All results below come from a machine-learned surrogate that estimates what the named method would give; none is a calculation or measurement. Some random noise has been added.

Within the ML-predicted HSE06 hybrid DFT approximation, the E_bind (neutral defects, positive if bound) for a selenium–tantalum defect pair (Se_O–Ta_Al) in θ-Al2O3 takes the value -0.5 eV.
The E_bind (positive if bound) for neutral defects for the Ca_In-Hf_i complex in bixbyite indium(III) oxide (#206), according to ML-predicted HSE06 hybrid DFT, is 3.6 eV.
Estimated binding energy (positive if they attract) (between neutral defects) for a germanium–silicon defect pair (Ge<sub>B</sub>–Si<sub>B</sub>) in h-boron nitride (P6<sub>3</sub>/mmc, #194) (ML-predicted HSE06 hybrid DFT): about 1.88 eV.
As for a pair made of tin replacing lanthanum and a lanthanum monovacancy (SnLa–VLa) in rhombohedral LAO, the binding energy of the complex (neutral pair from neutral constituents, positive = bound) with ML-predicted HSE06 hybrid DFT comes out at about 2.79 eV.
Property: association energy for neutral pair from neutral constituents (isolated defects minus complex); system: a vacancy of Ga next to Ru on Ga's site in zinc-blende GaSb (F-43m); ML-predicted HSE06 hybrid DFT value: 0.3 eV.
ML-predicted HSE06 hybrid DFT | Au_Ge-Cu_i in α-quartz germania (P3121, trigonal) | E_bind (energy cost of separating the pair) for neutral defects | about 3.6 eV
The E_bind for neutral pair from neutral constituents (positive means attraction) obtained with ML-predicted HSE06 hybrid DFT for the (Mo_{i} + Ti_{i}) complex in 2H-MoS2 is about 0.7 eV.
Q: What is the ML-predicted HSE06 hybrid DFT association energy (energy released on pairing) for neutral defects for the complex formed by an indium atom occupying a zinc lattice site and an interstitial ruthenium atom in B4 ZnO? A: 0.1 eV.
Question: For a substitutional Cr impurity at the Ga site paired with a substitutional S impurity at the As site in CuAu-I ordered InGaAs2 (modeled as an ordered alloy), what is the E_bind (positive if bound) for neutral defects in ML-predicted HSE06 hybrid DFT? Answer: 0.2 eV.
Within the ML-predicted HSE06 hybrid DFT approximation, the E_bind for neutral pair from neutral constituents (energy released on pairing) for a defect pair of interstitial Ag and interstitial Na in θ-aluminium oxide (C2/m, no. 12) takes the value 0.5 eV.
Evaluating the binding energy Eb (neutral pair from neutral constituents, isolated defects minus complex) for the Ru-Te pair (RuAl–TeN) in wurtzite AlN (P6₃mc) with ML-predicted HSE06 hybrid DFT gives 2.28 eV.
In the ML-predicted HSE06 hybrid DFT description of Bi on O's site next to Zr on Si's site in α-quartz SiO2 (P3221), the E_bind (isolated defects minus complex) for neutral defects is about 0.0 eV.
